# Surrogate-model predictions for real and hypothetical materials (not simulated directly)

KLiPbS2 (C2/m, no. 12) was studied in ML-DFT-HSE06, where its estimated least direct gap with spin-orbit coupling equals 2.4 eV.
A zinc-on-magnesium antisite defect in Mg2ZnTe3 (Cc, no. 9) (optimal growth conditions for forming the defect) was studied in ML-r2SCAN+rVV10 with HSE06 band edges (remark: further charges may be stable), where its formation energy with Fermi level at valence band top (charge 0) equals 0.0 eV.
Within ML-DFT-HSE06, CaGaSnH (P3m1, no. 156) is found to have a birefringence of 0.62.
Within ML-r2SCAN shifted to the HSE06 gap, RaCS3 (Pnma, no. 62) is found to have a direct absorption at 589 nm of 0 per μm.